compound & functional & remark & formation energy per atom [eV atom⁻¹] \\
\hline
amorphous Se41Al37Y22 oxynitride with 23% N & ML-r2SCAN meta-GGA & a learned potential made the glass & -2.30 \\